Estimated by a model fitted to DFT

[surrogate r²SCAN+rVV10] Fd-3m Fe3O4(100) on I4/mmm Hf3Te2(001): ideal work of separation (W_sep) = 0.6 J m-2
[surrogate r²SCAN+rVV10] trigonal CaCd₂P₂ (0001) covered by cubic MgS (100): ideal work of separation (W_sep) = 0.6 J m-2
[surrogate r²SCAN+rVV10] C2/c Pd5B2(100) on Im-3m W(110): ideal work of separation (W_sep) = 4.5 J m-2
[surrogate r²SCAN+rVV10] C49 ZrSi₂ (010) covered by β-W (100): ideal work of separation (W_sep) = 5.6 J m-2